Estimates, from a fitted model

For each compound: ML-estimated Debye temperature [kelvins]; ML-estimated energy of formation [eV/atom]; ML-estimated melting point [K]; ML-estimated bulk modulus B [GPa]; ML-estimated atomic volume [Å³]
Ta<sub>0.97</sub>Sc<sub>0.03</sub>Al<sub>3</sub> 526, -0.32, 1959, 132, 15.85
tetragonal LaPt<sub>3</sub>O [P4/nmm] 240, -1.46, 1938, 169, 17.07
ScNi0.2Pd3.8 309, -0.66, 1705, 171, 15.27
CsSb<sub>2</sub>Os<sub>2</sub> 177, -0.08, 1585, 45.9, 27.1
TaTe<sub>5</sub>Pt 166, -0.35, 1292, 42.3, 27.1
SrPt2Ge2 202, -0.81, 1508, 109, 19.37
Cl6Cr3NaO14S2 208, -1.28, 408, 13.3, 18.74
Al2Cr3C 456, -0.18, 1617, 163, 11.67
ZnH2 326, 0.04, 417, 23.2, 11.14
Rh<sub>0.75</sub>Pd<sub>0.25</sub> 439, 0.00, 1951, 244, 13.97
LaGaSb [I41md] 257, -0.92, 1480, 65, 27.0
HfSbS 291, -1.17, 1730, 96, 21.3
Ca<sub>5</sub>In<sub>4</sub>Bi<sub>5</sub> 160, -0.61, 1001, 36.7, 30.0
Sm<sub>4</sub>YTl<sub>2</sub>Pt<sub>3</sub> 193, -0.93, 1671, 83, 24.2
Mn<sub>7</sub>In<sub>3</sub> 304, -0.04, 1280, 80, 16.04
GeB2Pt5 223, -0.33, 1339, 234, 13.12
K5CuSb2 181, -0.44, 979, 17.5, 36.1
Lu<sub>0.7</sub>Sc<sub>0.3</sub>MnSi 365, -0.64, 1733, 111, 17.05
S<sub>0.97</sub>O<sub>0.03</sub>Be<sub>13</sub> 1088, -0.17, 1874, 120, 8.75
Pd<sub>0.84</sub>Mn<sub>0.16</sub> 288, -0.21, 1608, 170, 14.88
NbS6 222, -0.54, 711, 16.5, 22.9
La<sub>2</sub>Pt<sub>2</sub>O<sub>7</sub> 385, -2.19, 1957, 175, 13.21
cubic Re<sub>0.03</sub>Mo<sub>0.97</sub> [Im-3m] 451, -0.02, 2834, 268, 15.51
Sr2CuSe0.5Mo0.5O6 388, -2.22, 1567, 110, 12.81